# Learned estimates of DFT results for real and hypothetical materials (not simulated directly)

We ran ML-r2SCAN+rVV10 on the Bi–Te antisite pair in orthorhombic BiTeSe3 in Pnma (charge: 0) and found that its energy required to interchange two atoms on nearby lattice sites is 0.11 eV.
We ran ML-r²SCAN on the Na–Al antisite pair in monoclinic RbNa7Al8O16 in C2/m (charge: 0) and found that its energy required to interchange two atoms on nearby lattice sites is 2.38 eV.
When the Na–W antisite pair in tetragonal Na5LuW4O16 in I41/a (charge: 0) is calculated with ML-r2SCAN+U, the energy required to interchange two atoms on nearby lattice sites is 4.21 eV.
When the Cu–Sr antisite pair in monoclinic Cu3SrO(PO4)2 in P21/c (charge: 0) is calculated with ML-r2SCAN+U, the energy required to interchange two atoms on nearby lattice sites is 2.65 eV.
When Au and Pt on each other's sites in Y2AuPt3Si4 in P-4m2 (charge: 0) is calculated with ML-r²SCAN, the energy required to interchange two atoms on nearby lattice sites is -0.03 eV.
We ran ML-r²SCAN on In and Y on each other's sites in La5YIn3 in P63/mcm (charge: 0) and found that its energy required to interchange two atoms on nearby lattice sites is 0.95 eV.
We ran ML-r²SCAN on Ga and Zn on each other's sites in La4ZnGa3 in I4/mmm (charge: 0) and found that its energy required to interchange two atoms on nearby lattice sites is -0.03 eV.
We ran ML-r2SCAN+rVV10 on the Hf–Ti antisite pair in orthorhombic ordered Hf0.5Ti1.5N in Amm2 (charge: 0) and found that its energy required to interchange two atoms on nearby lattice sites is 0.39 eV.